Predictions of a model fitted to DFT for real and hypothetical materials.

When amorphous As17Se4Te79 is calculated with ML-r2SCAN+D3 (remark: a learned potential made the glass), the estimated E$_g$ excluding tail states is 0.89 eV. We ran ML-r2SCAN+rVV10 on InZrSbO$_6$ (P6$_3$22, No. 182) and found that its ΔH$_f$ is -2.37 eV/atom. We ran ML-r2SCAN+rVV10 on amorphous Zn54W24Ta22 oxide (remark: a learned potential made the glass) and found that its formation energy is -2.21 eV/atom. We ran ML-r2SCAN with hybrid band edges on an a-La$_{0.6}$Be$_{0.4}$O$_{1.3}$/Si stack (remark: a learned potential made the glass; this method failed a lab check) and found that its barrier height for electrons going from Si to La$_{0.6}$Be$_{0.4}$O$_{1.3}$ is 2.09 eV. We ran ML-r2SCAN on Sm3In3Si (Imm2) and found that its bulk elastic modulus is 65 GPa. When the (1 0 1) facet of NaLuP$_2$S$_6$ (Cc, No. 9) (from the bulk band edges) is calculated with ML-HSE06, the VBM depth below vacuum is 6.88 eV. We ran ML-r2SCAN+rVV10 with HSE06 band edges on Rh on Nb's site in Ag3NbO4 (P-43m) (remark: further charges may be stable) and found that its (0/−1) defect level above the top of the valence band is 1.32 eV. When H$_{12}$C$_{18}$BrN$_2$ClO (P-1, No. 2) is calculated with ML-r2SCAN+rVV10, the hole mass is 6.4 m0. We ran ML-r2SCAN on the LaRh$_2$/Ge (100) interface and found that its interfacial energy is -0.26 J/m². When HSr$_4$Be$_2$Zr$_2$B$_6$O$_{18}$ICl$_2$ (P4$_2$nm, No. 102) is calculated with ML-r2SCAN, the electronic dielectric permittivity ε$_{el}$ (r2SCAN meta-GGA) is 3.02. We ran ML-r2SCAN+rVV10 on TiO$_2$-Ta$_2$O$_5$ glass (molar ratio 85.1:14.9) (remark: a learned potential made the glass) and found that its mass density is 5.18 g cm⁻³. We ran ML-r2SCAN and r2SCAN+rVV10 on CrAgTeS (R-3m, No. 166) and found that its total (electronic + ionic) dielectric constant is 20.3. When the NbRh/AlAs (110) interface is calculated with ML-r2SCAN, the interfacial energy is 0.65 J/m². When a neutral missing Li atom (VLi) in Li$_6$LaAs$_3$ (P2/c, No. 13) (Li-rich) is calculated with ML-r2SCAN, the E$_f$ is 1.57 eV. We ran ML-HSE06 on Al$_2$O$_3$-Ga$_2$O$_3$-TiO$_2$ glass (molar ratio 50.9:24.6:24.6) (remark: a learned potential made the glass) and found that its estimated gap with tail states is 4.55 eV. We ran ML-r2SCAN+rVV10 on B-ended rhenium diboride-type ReB$_2$ (0001) with a W (110) overlayer (remark: this method failed a lab check) and found that its interfacial work of separation is 4.86 J/m².